Neural-network predictions for real and hypothetical materials.

We ran ML-r2SCAN on the (010) La$_{2}$Zn$_{2}$O$_{5}$ surface (space group Pbam, No. 55) and found that its half the trace of the surface stress tensor (tensile positive) is -0.12 N/m.
We ran ML-r2SCAN on a (100)-oriented surface of copper(II) molybdate (CuMoO$_{4}$) (space group P-1, No. 2) and found that its half the trace of the surface stress tensor (tensile positive) is 0.61 N/m.
We ran ML-r2SCAN on the (100) surface of InNO4 (space group C2) and found that its half the trace of the surface stress tensor (tensile positive) is 0.32 N/m.
We ran ML-r2SCAN on the (311) Zr$_{5}$In$_{3}$Ag$_{2}$Ru$_{10}$ surface (space group Fm-3m, No. 225) and found that its half the trace of the surface stress tensor (tensile positive) is 1.94 N/m.
We ran ML-r2SCAN on the (010) W$_{2}$B$_{3}$ surface (space group Cmcm, No. 63) and found that its half the trace of the surface stress tensor (tensile positive) is 4.27 N/m.
When the (100) Ni$_{2}$GaO$_{2}$(BO$_{3}$) ludwigite surface is calculated with ML-r2SCAN+U, the half the trace of the surface stress tensor (tensile positive) is 0.64 N/m.
We ran ML-r2SCAN+U on a (103)-oriented surface of cuprous sulfate (Cu$_{2}$SO$_{4}$) (space group I4$_{1}$/amd, No. 141) and found that its half the trace of the surface stress tensor (tensile positive) is 0.26 N/m.
We ran ML-r2SCAN on the (110) PdTi$_{2}$S$_{4}$ surface (space group C2/m, No. 12) and found that its half the trace of the surface stress tensor (tensile positive) is 0.23 N/m.
We ran ML-r2SCAN on the (061) surface of BaTi2Ge2 (space group Cmmm) and found that its half the trace of the surface stress tensor (tensile positive) is 0.71 N/m.
When the (201) surface of Nb4FePb (space group P4/mcc) is calculated with ML-r2SCAN, the half the trace of the surface stress tensor (tensile positive) is 1.83 N/m.
We ran ML-r2SCAN on the (0001) Ca$_{2}$RhGa$_{3}$ surface (space group R-3m, No. 166) and found that its half the trace of the surface stress tensor (tensile positive) is 2.12 N/m.
We ran ML-r2SCAN on the (101) CaPdNiIn$_{2}$ surface (space group P4/nmm, No. 129) and found that its half the trace of the surface stress tensor (tensile positive) is 0.74 N/m.